Approximate values: calculated results with some random noise added.

The short answer is that the approximate r2SCAN upper bound on the migration barrier (within the (0 0 1) plane) for Zr migration by the vacancy mechanism in Ga2O3 (C2/m, β-phase, on Ga's site, paired with a vacancy of Ga, charge -2) (remark: r2SCAN's barrier changed by -0.36 eV from the smaller supercell to the larger, so it may not be converged in the cell's size) is about 2.60 eV.
For Li_i migration in θ-aluminum oxide (1+ charge state), the upper bound on the migration barrier (in all three dimensions) expected from approximate r2SCAN is about 1.94 eV.
The upper bound on the migration barrier (in all three dimensions) for Zn_i migration in orthorhombic yttrium fluoride (neutral charge state), according to approximate r2SCAN, is about 1.0 eV.
System: H_i migration in β-silicon nitride (1+ charge state); functional: approximate r2SCAN; upper bound on the migration barrier (in all three dimensions): 1.69 eV.
Checked the approximate r2SCAN upper bound on the migration barrier (within the (1 0 0) plane) for C_i migration in monoclinic zirconium dioxide (4+ charge state) and got about 1.17 eV.
Entry for vacancy-mediated S diffusion on the O sublattice in polar orthorhombic hafnia (2+ charge state): approximate r2SCAN upper bound on the migration barrier (in all three dimensions) = about 2.13 eV.
We consider B_i migration in ordered ferroelectric HZO (1- charge state), for which the approximate r2SCAN upper bound on the migration barrier (within the (0 1 0) plane) is 2.11 eV.
